Estimates, from a fitted model

For each compound: ML-estimated hardness H [GPa]; ML-estimated incompressibility [GPa]
CdSmSe₂ = 2.03 51
Ti₀.₅₃Al₀.₄₇S = 4.02 97
ErInCuS₃ = 2.88 60
MgHfB2Sb2 = 7.2 94
SiW₃ = 15.9 303
Fe₂Pt₂O₇ = 10.9 225
CaMg₂P₂ = 4.76 58
Nd₂Si₂.₅Al₀.₁O₃.₅N₃.₉ = 11.0 133